Estimates, from a fitted model

# ML-estimated thermal conductivity [W/mK]; ML-estimated Young modulus [gigapascals]; ML-estimated bulk modulus K [GPa]; ML-estimated hardness [GPa]
YAl2F9, 5.1 133 87 4.94